ML-HSE06 + spin-orbit coupling predicts that CdSe/MgSe0.75Te0.25 on MgS0.3125Te0.6875(110) (remark: this method failed a lab check) has a valence-band edge of CdSe above that of MgSe0.75Te0.25 of 0.27 eV.
ML-r²SCAN+rVV10 gives Pd(001) on N-ended Ti3AlN(111) (antiperovskite structure) (remark: this method failed a lab check) an ideal work of separation (W_sep) of 4.43 J/m2.
ML-r²SCAN+rVV10 gives amorphous In0.08Sb0.23Te0.69 (remark: a learned potential made the glass) a modulus of elasticity of 21.4 GPa.
an ML model of the study of adsorption in HSE06 (starting from r²SCAN's structures) gives the (112) FeMnBaAs2 surface in I-4m2, no. 119 an adsorption energy E_ads of O at the HSE06 level of -0.07 eV.